# Estimates from a network trained on simulations

ML-HSE06 with spin–orbit coupling gives the In0.75Ga0.25As0.25Sb0.75/GaAs1−xSbx (x = 0.8125) interface grown on AlAs(001) (remark: this method failed a lab check) a conduction band offset (second layer relative to the first layer) of 0.50 eV.
ML-HSE06 with spin–orbit coupling predicts that the InxGa1−xSb (x = 0.8125)/AlSb interface grown on In0.25Al0.75Sb(001) (remark: this method failed a lab check) has a conduction band offset (second layer relative to the first layer) of 0.71 eV.
ML-HSE06 with spin–orbit coupling gives the GaP/InxGa1−xAs (x = 0.3125) interface grown on Al0.375Ga0.625P(001) (remark: this method failed a lab check) a conduction band offset (second layer relative to the first layer) of -0.41 eV.
ML-HSE06 with spin–orbit coupling predicts that the InxGa1−xAs (x = 0.875)/In0.9375Al0.0625As0.8125P0.1875 interface grown on InP(001) (remark: this method failed a lab check) has a conduction band offset (second layer relative to the first layer) of 0.16 eV.
ML-HSE06 with spin–orbit coupling predicts that the In0.25Al0.3125Ga0.4375As0.6875Sb0.3125/InxAl1−xAs (x = 0.0625) interface grown on InP(001) (remark: this method failed a lab check) has a conduction band offset (second layer relative to the first layer) of 0.11 eV.
ML-HSE06 with spin–orbit coupling gives the Hg0.125Zn0.875Se0.625Te0.375/Hg0.0625Zn0.9375Se0.375Te0.625 interface grown on InP(001) (remark: this method failed a lab check) a conduction band offset (second layer relative to the first layer) of 0.33 eV.
ML-HSE06 with spin–orbit coupling predicts that the GaP1−xSbx (x = 0.625)/In0.375Al0.625As0.6875P0.3125 interface grown on Al0.8125Ga0.1875As(001) (remark: this method failed a lab check) has a conduction band offset (second layer relative to the first layer) of -0.07 eV.
ML-HSE06 with spin–orbit coupling predicts that the GaAs1−xPx (x = 0.3125)/Ge interface grown on GaAs0.9375P0.0625(001) (remark: this method failed a lab check) has a conduction band offset (second layer relative to the first layer) of -0.16 eV.
ML-HSE06 with spin–orbit coupling predicts that Si0.96875Ge0.03125/Si0.625Ge0.375 on Si0.5Ge0.5(110) (remark: this method failed a lab check) has a conduction band offset (second layer relative to the first layer) of 0.21 eV.
ML-HSE06 with spin–orbit coupling predicts that the AlxGa1−xN (x = 0.9375)/In0.125Al0.375Ga0.5N interface grown on Cd0.0625Zn0.9375O(10−10) (remark: this method failed a lab check) has a conduction band offset (second layer relative to the first layer) of -0.94 eV.
ML-HSE06 with spin–orbit coupling predicts that In0.875Ga0.125As0.25P0.75/In0.1875Ga0.8125P0.25Sb0.75 on InP(001) (remark: this method failed a lab check) has a conduction band offset (second layer relative to the first layer) of 0.43 eV.
ML-HSE06 with spin–orbit coupling predicts that the ZnO/In0.125Al0.625Ga0.25N interface grown on GaN(10−10) (remark: this method failed a lab check) has a conduction band offset (second layer relative to the first layer) of 0.63 eV.
ML-HSE06 with spin–orbit coupling gives the InxGa1−xSb (x = 0.1875)/AlAs1−xSbx (x = 0.75) interface grown on InP(001) (remark: this method failed a lab check) a conduction band offset (second layer relative to the first layer) of 0.09 eV.
ML-HSE06 with spin–orbit coupling gives the InAs1−xPx (x = 0.9375)/Zn0.4375Cd0.5Mg0.0625Se interface grown on GaAs(001) (remark: this method failed a lab check) a conduction band offset (second layer relative to the first layer) of -0.06 eV.
ML-HSE06 with spin–orbit coupling gives the In0.5625Ga0.4375As0.875P0.125/GaAs1−xPx (x = 0.3125) interface grown on GaAs(001) (remark: this method failed a lab check) a conduction band offset (second layer relative to the first layer) of 0.51 eV.
ML-HSE06 with spin–orbit coupling gives the AlxGa1−xP (x = 0.1875)/AlxGa1−xAs (x = 0.375) interface grown on GaAs(001) (remark: this method failed a lab check) a conduction band offset (second layer relative to the first layer) of 0.32 eV.
ML-HSE06 with spin–orbit coupling gives the AlxGa1−xAs (x = 0.625)/InP interface grown on In0.25Al0.75P(001) (remark: this method failed a lab check) a conduction band offset (second layer relative to the first layer) of -0.38 eV.
ML-HSE06 with spin–orbit coupling gives the AlxGa1−xSb (x = 0.5625)/InxAl1−xAs (x = 0.3125) interface grown on In0.25Al0.75As(001) (remark: this method failed a lab check) a conduction band offset (second layer relative to the first layer) of 0.06 eV.
ML-HSE06 with spin–orbit coupling predicts that the GaAs1−xPx (x = 0.625)/Ge interface grown on Al0.4375Ga0.5625P(001) (remark: this method failed a lab check) has a conduction band offset (second layer relative to the first layer) of -0.27 eV.
ML-HSE06 with spin–orbit coupling gives the GaAs1−xPx (x = 0.875)/AlAs interface grown on Al0.4375Ga0.5625P(001) (remark: this method failed a lab check) a conduction band offset (second layer relative to the first layer) of -0.52 eV.
ML-HSE06 with spin–orbit coupling predicts that Ge0.90625Sn0.09375/Si0.5Ge0.5 on Si0.5Ge0.5(001) (remark: this method failed a lab check) has a conduction band offset (second layer relative to the first layer) of -0.14 eV.
ML-HSE06 with spin–orbit coupling gives the HgxZn1−xTe (x = 0.6875)/Cd0.25Mg0.75Se0.25Te0.75 interface grown on CdTe(001) (remark: this method failed a lab check) a conduction band offset (second layer relative to the first layer) of 1.20 eV.
ML-HSE06 with spin–orbit coupling predicts that the In0.125Al0.875As0.125Sb0.875/In0.4375Al0.5625As0.5Sb0.5 interface grown on GaSb(001) (remark: this method failed a lab check) has a conduction band offset (second layer relative to the first layer) of -0.44 eV.
ML-HSE06 with spin–orbit coupling predicts that the In0.1875Al0.8125As0.8125P0.1875/HgxZn1−xS (x = 0.375) interface grown on GaAs(110) (remark: this method failed a lab check) has a conduction band offset (second layer relative to the first layer) of -0.79 eV.